{"formula": "orthorhombic Al2Bi2Sb2Te5S6", "sg": "Pnma", "case": "bismuth self-interstitial", "xc": "ML-r2SCAN with HSE06 band edges", "remark": "further charges may be stable", "(0/1-) defect level above the top of the valence band [eV]": 1.1}
{"formula": "tetragonal MgGaAlS4", "sg": "I-4", "case": "magnesium vacancy", "xc": "ML-r2SCAN with HSE06 band edges", "remark": "further charges may be stable", "(0/1-) defect level above the top of the valence band [eV]": 1.5}
{"formula": "orthorhombic Y2GaSbO7", "sg": "Imma", "case": "antisite gallium on the yttrium sublattice", "xc": "ML-r2SCAN with HSE06 band edges", "remark": "further charges may be stable", "(0/1-) defect level above the top of the valence band [eV]": 4.0}
{"formula": "CuNbO3", "sg": "C2/m", "case": "W on Nb's site", "xc": "ML-r2SCAN with HSE06 band edges", "remark": "further charges may be stable", "(0/1-) defect level above the top of the valence band [eV]": 2.1}